Output of a DFT surrogate for possibly hypothetical materials:

ML-r2SCAN run on YAuAs2 (P4/nmm, tetragonal) finished: absorption of a small sphere in water (700 to 1350 nm) = 5.07 μm²/μm³